compound; symmetry; theory; remark; maximum zone-center phonon frequency (no LO-TO splitting) [cm^-1]
InHfPr3Sb2F8; #1; ML-r2SCAN; without LO-TO splitting; 397